Estimates, from a fitted model

For each compound: ML-estimated band gap [electronvolts]; ML-estimated formation enthalpy [eV/atom]; ML-estimated atomic volume [Å^3]; ML-estimated rigidity [GPa]; ML-estimated bulk modulus [GPa]
Y₂ZrO₅ | 5.09, -3.90, 13.7, 75, 148
V₂Cd₂PbO₈ | 2.80, -1.95, 13.9, 30.8, 83
BaAg₂SnO₄ | 2.10, -1.55, 16.6, 24.7, 76
Cs₀.₉₇Rb₀.₀₃SbTe₂ | 0.48, -0.58, 41, 9.9, 17.4
SnCl1.6F0.4 (Pnma) | 3.95, -1.35, 26, 9.5, 22.2
As2Cd3EuGeSb2 | 0.50, -0.40, 27, 22.5, 49.7
CsDyTe₂ | 2.31, -1.60, 39, 17.3, 29.2
Cu2ZnSn0.25Ge0.75S4 | 1.95, -0.57, 19.1, 33.2, 80
Mo₀.₂₆W₀.₇₄S₀.₆Se₁.₄ | 1.69, -0.73, 19.6, 38.2, 54
Ba₂Ca₂F₁₂Ni | 3.32, -3.54, 14.1, 27.8, 54
Sr₄Fe₂NiSb₂O₁₃ | 2.38, -2.35, 12.3, 69, 157
B₃KP₂Se₁₀ | 2.52, -0.36, 25, 9.9, 17.9
Ba₂As₀.₉₉Bi₁.₀₁Se₅ | 1.20, -1.17, 30, 19.8, 37.2
V₀.₀₃GaBi₀.₉₇TeO₆ | 3.44, -1.55, 12.7, 62, 147
ZnSe₀.₂₅Te₀.₇₅ | 2.16, -0.66, 27, 25.0, 55
Cu₂HgBr₄ | 2.19, -0.59, 27, 8.8, 21.9
K₁.₉Na₀.₁CaC₂O₆ | 6.62, -2.24, 13.8, 23.9, 46.9
InP₀.₇Sb₀.₃ | 0.82, -0.27, 28, 29.5, 62
RbPr₂Cu₀.₈Cs₀.₂S₄ | 1.97, -1.89, 26, 25.7, 48.0
Fe₂Ir₄GePb₃O₁₃ | 1.36, -1.20, 13.1, 44.2, 122
V2Lu2As2O11 | 2.07, -2.58, 12.2, 60, 131
Ho3Mg0.5Si0.92Ge0.08S7 | 2.69, -1.87, 21, 34.7, 76
Cd0.92Hg0.08Te | 1.18, -0.48, 33, 14.3, 40.6
CrGa₃B₃Br₁₄ | 2.83, -0.73, 30, 5.9, 11.5
EuCaZnAs₂ (Cmc2₁, orthorhombic) | 1.02, -1.15, 24, 34.0, 49.1
Zn₀.₈₉Sr₀.₁₁Ga₂Se₄ | 2.52, -0.83, 24, 24.7, 44.1
Co₀.₀₅Cs₀.₉₅AsF₆ | 5.24, -2.56, 17.1, 6.3, 11.2
AgCd₂InSe₄ | 1.14, -0.58, 28, 14.7, 47.6
Ga₁.₀₁Cu₀.₃₅Se₂.₆₅ | 1.49, -0.52, 24, 19.8, 39.7
AsRbSn | 0.59, -0.45, 33, 15.2, 28.9
InAg₁.₇₅Sb₅.₇₅Se₁₀.₄₅S₀.₅₅ | 1.03, -0.27, 26, 14.3, 33.5
RbTe₂ | 0.90, -0.64, 40, 8.6, 15.0